Surrogate-model predictions

* monoclinic HfO2 (space group P21/c), first-neighbour pair formed by a single Ta atom replacing Hf and Te on the O sublattice: estimated HSE06 (remark: shallow levels aren't counted) thermodynamic +1/0 level above the valence band 4.38 eV
* β-Si3N4 (space group P63/m), substitutional Lu on the Si site paired with a single K interstitial at nearest-neighbour distance: estimated HSE06 (remark: shallow levels aren't counted) ε(0/-2) − E_V 5.3 eV
* diamond cubic Si (space group Fd-3m), Co_Si-Pt_Si pair: ML-HSE06 (remark: shallow levels aren't counted) transition level for 0/-1 relative to the VBM 0.75 eV
* beta-Ga2O3 (space group C2/m), Mo-on-Ga substitution paired with a single H interstitial at nearest-neighbour distance: ML-predicted HSE06 (remark: shallow levels aren't counted) +4/+3 level relative to the VBM 1.08 eV